Estimated by a model fitted to DFT

{"formula": "P3̄1c Ti₆O(0001)/P6̄m2 WC(112̄0) interface", "xc": "ML-predicted r2SCAN+rVV10", "separation work [J/m^2]": 6.38}
{"formula": "I4̄2d AgInTe₂(110)/R3̄m KLaS₂(101̄4) interface", "xc": "ML-predicted r2SCAN+rVV10", "separation work [J/m^2]": 0.43}
{"formula": "Pmmn Cu₃Sn(001)/P6₃/mmc PtSn(101̄0) interface", "xc": "ML-predicted r2SCAN+rVV10", "separation work [J/m^2]": 2.24}
{"formula": "La(001) on YB₆(111)", "xc": "ML-predicted r2SCAN+rVV10", "remark": "this method has passed no lab check, and failed one on pairs that react", "ideal work of separation (W_sep) [J/m^2]": 2.14}